Machine-learning estimates, not calculations

Formula	Space group	System	Method	Binding energy (Fermi level at the conduction band minimum, positive if bound) [eV]
monoclinic hafnia	P2$_1$/c	nearest-neighbor Ag$_{\mathrm{Hf}}$–Ca$_{\mathrm{Hf}}$ pair	ML-HSE06	-1.03